Lu2HgSe4 in Fd-3m by ML-DD-r2SCANH with spin-orbit coupling => offset of the lowest direct gap above the band gap computed with DD-r²SCANH 0.00 eV
LuAgV2Te4 in P21/m, no. 11 by ML-r2SCAN shifted to the HSE06 gap => 589 nm birefringence 0.4
Ge/Si0.15625Ge0.84375 on GaAs(001) by ML-HSE06+SOC => estimated bandgap of Si0.15625Ge0.84375 0.9 eV
digallium pentatelluride in Cmc21, no. 36, F substitutional on Te, optimal growth conditions for forming the defect by ML-r2SCAN+rVV10 with HSE06 band edges (remark: further charges may be stable) => energy of formation for net charge +1 with the electron chemical potential at the VBM 0.6 eV
Ca2Ru2Si2C in C2/m by ML-DFT-r2SCAN => spectral width of the hyperbolic regime 0.00 eV
CaMgPBr in R-3m, no. 166 by ML-r2SCAN+rVV10 shifted to the HSE06 gap => Abbe's number 14
Cd3TeS2 in Fdd2, no. 43 by ML-r2SCAN+rVV10 shifted to the HSE06 gap => estimated absorption onset relative to the band gap 0.07 eV
RhPTe in Pbca, no. 61 by ML-DFT-r2SCAN => energy separation ΔE to the next valence band 0.10 eV
Hf3AgO in Cmcm, no. 63 by ML-DFT-r2SCAN => volumetric mass density 13 g cm⁻³
NaEuO2 in P63/mmc by ML-DFT-r2SCAN => electron DOS mass mde 9 m_0
Ti3CTe in Cmcm by ML-DFT-r2SCAN => Im ε_inter at ħω = 0.5 eV 67
BaSrHgGe in P4/nmm by ML-r2SCANh => estimated smallest direct band-gap energy Eg,dir 0.5 eV
Bi2In4S9 (001) [P21/m]/ditellurium pentoxide (100) [P21] stack, fit 3 by ML-r2SCAN+rVV10 with HSE06 band edges => band offset CBM(Bi2In4S9) − CBM(Te2O5) 0.8 eV
Ge6H12N2O6P2Zn2 in P21/c, no. 14 by ML-r2SCAN+rVV10 shifted to the HSE06 gap => n(0) 1.9
La6Ga5Pd in Cmmm by ML-DFT-r2SCAN => Im ε_inter at ħω = 1.5 eV 33
In6Ag2TeAsP3S3 in P-4m2, no. 115, at a temperature of 300 K by ML-r2SCAN+rVV10 => median group velocity of heat-carrying phonons 1.5 km/s